Output of a DFT surrogate for possibly hypothetical materials (not first-principles results).

Within ML-DFT-HSE06, Co2RhO3(PO4) (space group Cm) is found to have an estimated energy band gap of 1.51 eV.